These calculated values have been blurred a little, so none is exact

approximate r2SCAN predicts that Li_i migration in zinc-blende ZnS (+1 charge state) has a ΔEm for 3D migration of 0.09 eV.
approximate r2SCAN predicts that Ni_i migration in diamond-cubic carbon (neutral) has a ΔEm for 3D migration of 1.12 eV.
approximate r2SCAN gives F migration by the interstitial mechanism in Ru [P63/mmc] (hcp) a migration energy along [0 0 1] of 0.38 eV.
approximate HSE06 gives Cu_i migration in orthorhombic disilicon dinitride oxide (+1 charge state) a migration energy along [0 0 1] of 0.33 eV.
approximate HSE06 predicts that Ga migration by the interstitial mechanism in ZrO2 [P21/c] (monoclinic, charge +1) has a migration energy along [1 0 1] of 2.98 eV.
approximate r2SCAN predicts that diffusion of the N_Si-V_Si complex in 4H-silicon carbide (-2 charge state, unpaired electrons: 1) has a 2D migration barrier in the (0 0 1) plane of 6.22 eV.
approximate HSE06 gives In_i migration in zinc-blende boron nitride (+3 charge state) (remark: In r2SCAN a form with the displaced host atom further from the guest, or the host further rearranged, lies up to 0.3 eV below the lowest compact form) a ΔEm for 3D migration of 4.73 eV.
approximate r2SCAN predicts that diffusion of the La_Al-V_Al complex in θ-alumina (-3 charge state) (remark: The r2SCAN search in the smaller supercell gave a path whose top lies 0.3 eV above this path's highest saddle in that same cell) has a migration energy along [0 1 0] of 3.01 eV.
approximate r2SCAN predicts that Br migration by the interstitial mechanism in Sc2O3 [Ia-3] (bixbyite, charge -1) (remark: In r2SCAN a form with the displaced host atom further from the guest, or the host further rearranged, lies up to 1.2 eV below the lowest compact form) has a ΔEm for 3D migration of 1.41 eV.
approximate r2SCAN predicts that diffusion of the S_O-V_O complex in bixbyite indium oxide (+2 charge state) has a ΔEm for 3D migration of 2.32 eV.
approximate HSE06 gives Cu_i migration in garnet YAG (+2 charge state, unpaired electrons: 1) a migration energy along [1 -1 -1] of 0.98 eV.
approximate r2SCAN gives diffusion of the Pd_Ni-V_Ni complex in fcc nickel a ΔEm for 3D migration of 1.33 eV.